ML-r²SCAN predicts that Ca6MgPd5 (Cmmm) has an imaginary part of the dielectric constant due to interband transitions at 3 eV of 4.73.

ML-r2SCAN+U gives Ba4Se2WMoO12 (R-3m) a hole effective mass in the ab plane of 1.77 mₑ.

ML-r²SCAN gives Mg2ZrNi3 (P4/mmm) an imaginary part of the dielectric constant due to interband transitions at 0.75 eV of 42.4.

ML-HSE06 with spin–orbit coupling predicts that InGaSb (In content 31.25%)/InAlAs (In content 81.25%) (substrate: GaSb(001)) has a predicted band gap Eg of the first layer of 0.364 eV.

ML-r2SCAN+rVV10 gives cubic ZrN(100) with a cubic CaF2(111) overlayer a shortest distance across the interface of 2.26 angstrom.

ML-r²SCAN predicts that Sc10Ni3Sb3 (P-62m) has a worst-axis ρ0λ of 55 ×10⁻¹⁶ Ω m².

ML-r2SCAN+rVV10 shifted to the HSE06 gap gives H14C14IOF (P1) a refractive index in the long-wavelength limit of 1.77.

ML-r²SCAN predicts that AuGeP (C2) has a maximum longitudinal piezoelectric voltage coefficient g33* of 11 mV m/N.